These calculated values have been blurred a little, so none is exact

approximate HSE06 gives a V_O vacancy beside In on the Zn site in wurtzite ZnO a binding energy of the complex formed via In_Zn(+1) + v_O(0) → In_Zn–v_O(+1) of 0.36 eV.
approximate HSE06 predicts that N on Ge's site next to Sn on Ge's site in Ge-I has a binding energy with the Fermi level at mid-gap of 0.89 eV.
approximate r2SCAN gives Fe migration by the interstitial mechanism in SiC (F-43m) (3C, charge +2) (remark: At the highest saddle the closed shell isn't the lowest electronic state; If the spin changes on the way, to 4 unpaired electrons, the barrier in r2SCAN could be as low as 2.76 eV; If the spin changes on the way, to 4 unpaired electrons, the barrier in HSE06 could be as low as 2.55 eV; If the spin changes on the way, to 2 unpaired electrons, the barrier in r2SCAN in the smaller cell could be as low as 2.86 eV) a migration enthalpy (in all three dimensions) of 3.71 eV.
approximate HSE06 gives the F_O-Ga_Ge pair in rutile GeO2 a pair binding energy at total charge 0 of 0.48 eV.
approximate HSE06 gives interstitial O paired with an interstitial O atom at nearest-neighbour distance in α-quartz SiO2 a location of ε(-1/-2) above the valence band edge of 5.03 eV.
approximate r2SCAN predicts that interstitial Si in the 0 charge state in bulk 2H-WS2 has a long-range migration barrier (within the (0 0 1) plane) of 0.85 eV.
approximate HSE06 gives substitutional Ge on the C sublattice paired with an O atom occupying a C site in C (Fd-3m) a binding energy of the complex formed via Ge_C(0) + O_C(-1) → Ge_C–O_C(-1) of 2.71 eV.
approximate HSE06 gives a nearest-neighbor pair of a Sc_Hf substitution and carbon in place of one oxygen atom in HfZrO4 (Pc) (an ordered alloy) a binding energy (positive if they attract) (C_O(0) + Sc_Hf(-1) → C_O–Sc_Hf(-1)) of -0.03 eV.
approximate HSE06 predicts that Sc occupying one Hf site as a nearest neighbour of one N atom in place of a host O atom in monoclinic HfO2 (remark: N_O–Sc_Hf(+3) has rearranged away from the named sites) has a reaction energy gain for N_O(+4) + Sc_Hf(-1) → N_O–Sc_Hf(+3) of 1.57 eV.
approximate HSE06 gives C on Ga's site next to Sc on Ga's site in alpha-GaN a binding energy for C_Ga(+2) + Sc_Ga(0) → C_Ga–Sc_Ga(+2) of 0.98 eV.
approximate HSE06 gives a single Ti atom replacing Ga next to a single Cl atom replacing O in β-Ga2O3 a binding energy of the +2 complex of -1.13 eV.
approximate HSE06 predicts that N on O's site next to interstitial F in baddeleyite (ZrO2) (remark: N_O–F_i(+4) can rearrange into a lower defect; the host may rearrange around N_O–F_i(+4); N_O–F_i can rearrange into a lower defect; the host may rearrange around F_i(0); F_i can rearrange into a lower defect) has a binding energy (positive if they attract) (N_O(+4) + F_i(0) → N_O–F_i(+4)) of 1.82 eV.
approximate HSE06 gives a vacant Al site beside Hf in place of one Al atom in rhombohedral LaAlO3 (R-3c) (remark: the host may rearrange around Hf_Al–v_Al(+2); the host may rearrange around v_Al(+2); a lower state of v_Al(+2) may be missing) a binding energy (Fermi level at the valence band's top) of -0.88 eV.
approximate HSE06 predicts that a complex of one Ti atom in place of a host Si atom and the V_Si defect at nearest-neighbour separation in β-Si3N4 (remark: Ti_Si–v_Si(0) can rearrange into a lower defect; the host may rearrange around Ti_Si–v_Si(0); Ti_Si–v_Si can rearrange into a lower defect; v_Si can rearrange into a lower defect) has a binding energy (positive if they attract) (between neutral defects) of 1.08 eV.
approximate HSE06 predicts that a complex of a Mg atom occupying an In site and a missing In atom in bixbyite In2O3 (Ia-3) (remark: Mg_In–v_In(-4) may not be converged) has a -3/-4 thermodynamic level (from VBM) of 2.72 eV.
approximate HSE06 predicts that an empty Te lattice site and substitutional Ag on the Cd site side by side in zinc-blende CdTe (F-43m) has a binding energy (positive if they attract) (Ag_Cd(-1) + v_Te(0) → Ag_Cd–v_Te(-1)) of 0.38 eV.
approximate HSE06 gives indium on the silicon site in silicon a position of the 0/-1 level above the VBM of -0.27 eV.
approximate HSE06 predicts that Ga on As's site next to Ga on As's site in zinc-blende GaAs (F-43m) has an association energy for Ga_As(-1) + Ga_As(0) → Ga_As–Ga_As(-1) of 0.65 eV.
approximate HSE06 gives the 0 state of Ar_i in BAs (F-43m) (zinc-blende) a rate-limiting migration barrier (in all three dimensions) of 1.83 eV.
approximate HSE06 gives Na on Ca's site in CaF2 (Fm-3m) a (0/-1) level measured from the valence band maximum of 1.18 eV.